Surrogate-model predictions

We ran surrogate r2SCAN on beryllium-vacancy-assisted migration of beryllium-site scandium in wurtzite BeO (charge state -1) and found that its migration barrier is 2.36 eV.